Estimates, from a fitted model

compound | ML-estimated lattice thermal conductivity [W/(m K)]
As4Ba3Er2S16, 0.9
Zr5OSb3, 3.4
NbCoGe (niobium cobalt germanide), 14
Ca2Pt2Ga, 2.3
PbSiTi3, 6.1
SnBi2Se4 (tin bismuth selenide), 0.67
Li3InN2 (lithium indium nitride), 7.4
Sr5Al2As6 (strontium aluminum arsenide), 1.4
CaCo2P4, 9
Pr0.9Zn3.2Fe0.8Sb12 (praseodymium zinc iron antimonide), 1.1
HoCoSb, 3.6
RbInTe2 (rubidium indium telluride), 0.8
Sr2ZnInSb3 (strontium zinc indium antimonide), 0.9
GaGeRu2, 6.0
YbMn2Bi2, 2.7
Ce0.8372Er0.0728Os4Sb11.97 (cerium erbium osmium antimonide), 1.7